Estimates, from a fitted model

Table. ML-estimated resistivity [μΩ cm].
DyCo2B2C (No. 139): 51
Ni2Ta9As6: 171
As2Mo3N: 77
ZrTaHfNbMoC5 (No. 225): 106
Y3Mn3AlGa2: 201
Ba2SnGe2: 121
K0.2BaNa0.8: 65
ScSnH2: 29.0
LiLa: 43.8
V2GaC: 33.6
Ni1.77Cu2.23: 6.2
AuPPd: 70
EuPbSi: 107
Ti5Sn3P: 110
NdIn4Ge2Au: 57
Mn3N: 161